| formula | symmetry | case | theory | WF [eV] |
|---|---|---|---|---|
| ZnCu₂Sr (213̄0) | P6₃/mmc, no. 194 | - | ML-r2SCAN meta-GGA | 3.16 |
| Ca3Mn4Au4 | Immm | (107) surface | ML-r2SCAN meta-GGA | 3.46 |
| Ti2TaH7 | P-3m1 | (0001) surface | ML-r2SCAN meta-GGA | 3.97 |
| GaAlU (101̄0) | P6̄2m, no. 189 | - | ML-r2SCAN meta-GGA | 3.49 |
| ZrTi3S6 | P-31c | (10-10) surface | ML-r2SCAN meta-GGA | 4.64 |
| SnY₅Te₄ (110) | I4/m, no. 87 | - | ML-r2SCAN+rVV10 | 2.81 |
| Au₂Pd₅Y₃ (201) | P4/mbm, no. 127 | - | ML-r2SCAN meta-GGA | 3.75 |
| PtFe₃ (211) | P4/mmm, no. 123 | - | ML-r2SCAN meta-GGA | 4.38 |